{"formula": "N₂Nb₂Ti", "sg": "C2/c, no. 15", "case": "(313̄) facet", "xc": "ML-RPBE", "Ead of H using RPBE [eV]": -0.7}
{"formula": "Zr5Fe2", "sg": "Cmcm", "case": "(010) surface", "xc": "an ML model of the study of adsorption in HSE06+D4 (starting from r2SCAN's structures)", "E_ads of OH (HSE06+D4) [eV]": -2.4}
{"formula": "CaIn₂Pt₄Y", "sg": "P6̄m2, no. 187", "case": "(101̄2) facet", "xc": "an ML model of the study of adsorption in HSE06 (starting from r2SCAN's structures)", "HSE06 adsorption energy of S [eV]": -1.9}
{"formula": "Sr2Ni3Ga5", "sg": "Ibam", "case": "(010) surface", "xc": "ML-r²SCAN", "Ead of H using r²SCAN [eV]": -0.3}
{"formula": "Si₂W", "sg": "P6₄22, no. 181", "case": "(112̄1) facet", "xc": "ML-r²SCAN", "Ead of H using r²SCAN [eV]": -0.5}
{"formula": "HoIr7", "sg": "Fm-3m", "case": "(111) surface", "xc": "an ML model of the study of adsorption in HSE06+D4 (starting from r2SCAN's structures)", "energy of adsorption of oxygen from D4-corrected HSE06 [eV]": -0.2}
{"formula": "V6Mo3C8", "sg": "P1", "case": "(100) surface", "xc": "ML-r²SCAN", "Ead of O using r²SCAN [eV]": -0.7}
{"formula": "Al₂B₆Mn₆U", "sg": "P312, no. 149", "case": "(21̄1̄2) facet", "xc": "an ML model of the study of adsorption in HSE06 (starting from r2SCAN's structures)", "HSE06 adsorption energy of N [eV]": -1.7}
{"formula": "B₂NbTi", "sg": "I4/mmm, no. 139", "case": "(110) facet", "xc": "ML-RPBE", "Ead of O using RPBE [eV]": -2.0}
{"formula": "AuGa₆Ge₂", "sg": "P6̄2m, no. 189", "case": "(101̄0) facet", "xc": "an ML model of the study of adsorption in HSE06 (starting from r2SCAN's structures)", "HSE06 adsorption energy of H [eV]": 0.1}
{"formula": "Ba8Sr2Ga", "sg": "C2/m", "case": "(31-1) surface", "xc": "an ML model of the study of adsorption in HSE06+D4 (starting from r2SCAN's structures)", "E_ads of CO (HSE06+D4) [eV]": -1.6}
{"formula": "LaAg4", "sg": "I4/mmm", "case": "(112) surface", "xc": "ML-RPBE", "Ead of H using RPBE [eV]": -0.1}
{"formula": "Cu₄Zn", "sg": "Pmc2₁, no. 26", "case": "(210) facet", "xc": "an ML model of the study of adsorption in HSE06 (starting from r2SCAN's structures)", "energy of adsorption of NH₃ from the Heyd–Scuseria–Ernzerhof (HSE06) functional [eV]": -0.6}
{"formula": "Fe₅Pt", "sg": "Cmmm, no. 65", "case": "(001) facet", "xc": "ML-RPBE", "Ead of H using RPBE [eV]": -0.5}
{"formula": "LiCoC", "sg": "Pnma", "case": "(001) surface", "xc": "ML-r²SCAN", "Ead of H using r²SCAN [eV]": -0.5}
{"formula": "DyNiSi2", "sg": "Cmcm", "case": "(010) surface", "xc": "ML-RPBE", "CO adsorption energy (RPBE) [eV]": -1.1}
{"formula": "Ga₂Ir₂Na", "sg": "P4/nmm, no. 129", "case": "(001) facet", "xc": "ML-r²SCAN", "*CO adsorption energy ΔE from r2SCAN [eV]": -1.5}
{"formula": "C₆Co₂₁W₂", "sg": "Fm3̄m, no. 225", "case": "(331) facet", "xc": "an ML model of the study of adsorption in HSE06+D4 (starting from r2SCAN's structures)", "energy of adsorption of hydrogen from D4-corrected HSE06 [eV]": -0.9}
{"formula": "Bi₂OSc₂Sn₂", "sg": "I4/mmm, no. 139", "case": "(001) facet", "xc": "an ML model of the study of adsorption in HSE06+D4 (starting from r2SCAN's structures)", "energy of adsorption of hydrogen from D4-corrected HSE06 [eV]": 0.3}
{"formula": "N₁₉Sc₁₈", "sg": "C2, no. 5", "case": "(010) facet", "xc": "an ML model of the study of adsorption in HSE06+D4 (starting from r2SCAN's structures)", "E_ads of NH₃ (HSE06+D4) [eV]": -1.4}
{"formula": "Cr₄Fe₅Ge₆Ni₁₂Pt", "sg": "P4̄m2, no. 115", "case": "(111) facet", "xc": "ML-r²SCAN", "Ead of H using r²SCAN [eV]": -0.8}
{"formula": "Hf₄MoZr", "sg": "C2/m, no. 12", "case": "(001) facet", "xc": "an ML model of the study of adsorption in HSE06+D4 (starting from r2SCAN's structures)", "energy of adsorption of hydrogen from D4-corrected HSE06 [eV]": -1.2}
{"formula": "Ga₂Hf₆O₃Pb₃Sn", "sg": "Pm, no. 6", "case": "(001) facet", "xc": "ML-RPBE", "COOH adsorption energy (RPBE) [eV]": -0.1}
{"formula": "CoMo₂Rh", "sg": "Pmmm, no. 47", "case": "(212) facet", "xc": "ML-RPBE", "Ead of H using RPBE [eV]": -0.7}
{"formula": "Al₈Nb₃", "sg": "C2/c, no. 15", "case": "(101̄) facet", "xc": "ML-r²SCAN", "Ead of F using r²SCAN [eV]": -1.8}
{"formula": "SbPt2", "sg": "P2/m", "case": "(001) surface", "xc": "an ML model of the study of adsorption in HSE06 (starting from r2SCAN's structures)", "energy of adsorption of OH from the Heyd–Scuseria–Ernzerhof (HSE06) functional [eV]": 0.9}
{"formula": "B₃HfNbTi", "sg": "Imm2, no. 44", "case": "(100) facet", "xc": "ML-r²SCAN", "*OH adsorption energy ΔE from r2SCAN [eV]": -2.4}
{"formula": "ClMoO₄Tm", "sg": "C2/m, no. 12", "case": "(001) facet", "xc": "an ML model of the study of adsorption in HSE06 (starting from r2SCAN's structures)", "energy of adsorption of CO from the Heyd–Scuseria–Ernzerhof (HSE06) functional [eV]": -0.3}
{"formula": "CaInPd", "sg": "Pnma, no. 62", "case": "(210) facet", "xc": "an ML model of the study of adsorption in HSE06 (starting from r2SCAN's structures)", "HSE06 adsorption energy of F [eV]": -1.8}
{"formula": "Fe₃Pt₂", "sg": "P3̄m1, no. 164", "case": "(011̄1) facet", "xc": "an ML model of the study of adsorption in HSE06+D4 (starting from r2SCAN's structures)", "energy of adsorption of sulfur from D4-corrected HSE06 [eV]": -2.0}
{"formula": "AlGaK₂O₄", "sg": "Pbca, no. 61", "case": "(121) facet", "xc": "an ML model of the study of adsorption in HSE06+D4 (starting from r2SCAN's structures)", "E_ads of NH₃ (HSE06+D4) [eV]": -1.4}
{"formula": "Ni2PdCu2Zn5", "sg": "P3m1", "case": "(01-12) surface", "xc": "ML-r²SCAN", "Ead of H using r²SCAN [eV]": -0.5}